Task: estimate the ML-r2SCAN result for orthorhombic AlZr2Hf3 (Cmmm).
Answer: bandwidth of hyperbolic dispersion 0.000 eV

Q: What does ML-r2SCAN+rVV10 with HSE06 band edges give for F-43m TiPtSn(110) on P41212 TeO2(100)?
A: The band offset CBM(TiPtSn) − CBM(TeO2) is -0.85 eV.